Properties predicted by machine learning for possibly hypothetical materials (not first-principles results).

With an ML model of the study of a defect (r2SCAN, against HSE06's band edges, with one trapped carrier's self-interaction removed), we obtain for the point defect As$_{\mathrm{Ge}}$ in cubic GeN$_{2}$ in Pa$\bar{3}$, No. 205 (remark: further charges may be stable) an energy of formation of the defect with the Fermi energy at the gap centre, in the growth limit that favours it of 1.4 eV. With ML-r2SCAN with HSE06 band edges, we obtain for the point defect Ba$_{\mathrm{Ca}}$ in monoclinic BaCa$_{5}$Te$_{6}$ in C2/m, No. 12 (in the growth that favours it most) (remark: further charges may be stable) a defect formation energy with E$_{F}$ halfway between the VBM and CBM of 0.2 eV. With ML-r2SCAN+rVV10 with HSE06 band edges, we obtain for the point defect K$_{\mathrm{Ba}}$ in trigonal BaMg$_{5}$Bi$_{4}$ in P$\bar{3}$m1, No. 164 (in the growth that favours it most) (remark: further charges may be stable) a defect formation energy with E$_{F}$ halfway between the VBM and CBM of -0.1 eV. Calculations on the point defect Sb$_{\mathrm{Tm}}$ in half-Heusler TmNiSb (in the growth that favours it most) with ML-r2SCAN with HSE06 band edges (remark: further charges may be stable) yield a defect formation energy with E$_{F}$ halfway between the VBM and CBM of 2.0 eV. With an ML model of the study of a defect (r2SCAN+rVV10, against HSE06's band edges), we obtain for P on S's site in Be4S3Se in P-43m (remark: further charges may be stable) an energy of formation of the defect with the Fermi energy at the gap centre, in the growth limit that favours it of 0.8 eV. With ML-r2SCAN+rVV10 with HSE06 band edges, we obtain for the point defect F$_{\mathrm{Te}}$ in tetragonal HgCdTe$_{2}$ in P$\bar{4}$m2, No. 115 (in the growth that favours it most) (remark: further charges may be stable) a defect formation energy with E$_{F}$ halfway between the VBM and CBM of 1.1 eV. Calculations on the point defect Sb$_{\mathrm{Te}}$ in hexagonal cadmium telluride (CdTe) in P6$_{3}$mc, No. 186 (in the growth that favours it most) with ML-r2SCAN+rVV10 with HSE06 band edges (remark: further charges may be stable) yield a defect formation energy with E$_{F}$ halfway between the VBM and CBM of 0.6 eV. Calculations on Se vacancy in MgRu2Se5 in Pca21 (in the growth that favours it most) with ML-r2SCAN with HSE06 band edges (remark: further charges may be stable) yield a defect formation energy with E$_{F}$ halfway between the VBM and CBM of 2.3 eV. With ML-r2SCAN+rVV10 with HSE06 band edges, we obtain for Sn on Ba's site in BaAs2SnS4 in C2221 (in the growth that favours it most) (remark: further charges may be stable) a defect formation energy with E$_{F}$ halfway between the VBM and CBM of 0.3 eV. With ML-r2SCAN with HSE06 band edges, we obtain for the point defect Li$_{\mathrm{i}}$ in tetragonal lithium perrhenate (LiReO$_{4}$) in I4$_{1}$/a, No. 88 (in the growth that favours it most) (remark: further charges may be stable) a defect formation energy with E$_{F}$ halfway between the VBM and CBM of -0.2 eV. With an ML model of the study of a defect (r2SCAN, against HSE06's band edges, with one trapped carrier's self-interaction removed), we obtain for the point defect Fe$_{\mathrm{Sr}}$ in orthorhombic SrO$_{3}$ in Aea2, No. 41 (remark: further charges may be stable) an energy of formation of the defect with the Fermi energy at the gap centre, in the growth limit that favours it of 1.8 eV. Calculations on the point defect V$_{\mathrm{N}}$ in orthorhombic YGa$_{4}$N$_{5}$ in Pca2$_{1}$, No. 29 (in the growth that favours it most) with ML-r2SCAN with HSE06 band edges (remark: further charges may be stable) yield a defect formation energy with E$_{F}$ halfway between the VBM and CBM of 0.3 eV.